{"compound": "In0.625Ga0.375As0.8125P0.1875/AlSb on InP(001)", "method": "ML-HSE06+SOC", "remark": "this method failed a lab check", "valence band step from AlSb to In0.625Ga0.375As0.8125P0.1875 [eV]": -0.50}
{"compound": "GaAs–Ga0.5625Al0.4375As heterointerface grown on AlP0.625Sb0.375(001)", "method": "ML-HSE06+SOC", "remark": "this method failed a lab check", "valence band step from Al0.4375Ga0.5625As to GaAs [eV]": 0.26}
{"compound": "Al0.0625Ga0.9375As0.5625Sb0.4375–In0.25Al0.75As0.8125Sb0.1875 heterointerface grown on InP(110)", "method": "ML-HSE06+SOC", "remark": "this method failed a lab check", "valence band step from In0.25Al0.75As0.8125Sb0.1875 to Al0.0625Ga0.9375As0.5625Sb0.4375 [eV]": 0.49}
{"compound": "Ga0.75In0.25As–GaAs0.75P0.125Sb0.125 heterointerface grown on Ge(001)", "method": "ML-HSE06+SOC", "remark": "this method failed a lab check", "valence band step from GaAs0.75P0.125Sb0.125 to In0.25Ga0.75As [eV]": -0.05}
{"compound": "GaP0.5625As0.4375–Al0.8125In0.1875P heterointerface grown on In0.4375Ga0.5625P(001)", "method": "ML-HSE06+SOC", "remark": "this method failed a lab check", "valence band step from In0.1875Al0.8125P to GaAs0.4375P0.5625 [eV]": 0.69}
{"compound": "Zn0.8125Cd0.1875S0.625Te0.375–Al0.5Ga0.5As0.625Sb0.375 heterointerface grown on GaAs(110)", "method": "ML-HSE06+SOC", "remark": "this method failed a lab check", "valence band step from Al0.5Ga0.5As0.625Sb0.375 to Zn0.8125Cd0.1875S0.625Te0.375 [eV]": -0.88}
{"compound": "AlP0.5625As0.4375–Ga0.375Al0.625As heterointerface grown on In0.25Ga0.75As(001)", "method": "ML-HSE06+SOC", "remark": "this method failed a lab check", "valence band step from Al0.625Ga0.375As to AlAs0.4375P0.5625 [eV]": -0.36}
{"compound": "Ge0.46875Si0.53125–Ge0.71875Si0.28125 heterointerface grown on Ge(110)", "method": "ML-HSE06+SOC", "remark": "this method failed a lab check", "valence band step from Si0.28125Ge0.71875 to Si0.53125Ge0.46875 [eV]": -0.14}
{"compound": "In0.3125Ga0.6875As0.375Sb0.625–GaSb heterointerface grown on GaSb(001)", "method": "ML-HSE06+SOC", "remark": "this method failed a lab check", "valence band step from GaSb to In0.3125Ga0.6875As0.375Sb0.625 [eV]": -0.12}
{"compound": "InSb0.1875P0.8125–Al0.4375Ga0.5625As0.8125P0.1875 heterointerface grown on InP(110)", "method": "ML-HSE06+SOC", "remark": "this method failed a lab check", "valence band step from Al0.4375Ga0.5625As0.8125P0.1875 to InP0.8125Sb0.1875 [eV]": 0.18}
{"compound": "Zn0.125Cd0.875S0.125Se0.875–MgTe0.125S0.875 heterointerface grown on InP(001)", "method": "ML-HSE06+SOC", "remark": "this method failed a lab check", "valence band step from MgS0.875Te0.125 to Zn0.125Cd0.875S0.125Se0.875 [eV]": 0.55}
{"compound": "AlAs0.4375P0.5625/In0.6875Ga0.3125P on In0.25Al0.75As(001)", "method": "ML-HSE06+SOC", "remark": "this method failed a lab check", "valence band step from In0.6875Ga0.3125P to AlAs0.4375P0.5625 [eV]": -0.18}
{"compound": "Al0.9375Ga0.0625As0.5P0.5/In0.375Al0.625P on Ge(110)", "method": "ML-HSE06+SOC", "remark": "this method failed a lab check", "valence band step from In0.375Al0.625P to Al0.9375Ga0.0625As0.5P0.5 [eV]": 0.12}
{"compound": "Ge–In0.1875Al0.5625Ga0.25As heterointerface grown on In0.25Ga0.75Sb(001)", "method": "ML-HSE06+SOC", "remark": "this method failed a lab check", "valence band step from In0.1875Al0.5625Ga0.25As to Ge [eV]": 0.76}
{"compound": "AlP–AlP0.5625As0.4375 heterointerface grown on GaP(110)", "method": "ML-HSE06+SOC", "remark": "this method failed a lab check", "valence band step from AlAs0.4375P0.5625 to AlP [eV]": -0.40}
{"compound": "In0.125Ga0.875As0.625Sb0.375/In0.875Ga0.125As0.8125P0.1875 on In0.5625Ga0.4375Sb(001)", "method": "ML-HSE06+SOC", "remark": "this method failed a lab check", "valence band step from In0.875Ga0.125As0.8125P0.1875 to In0.125Ga0.875As0.625Sb0.375 [eV]": 0.37}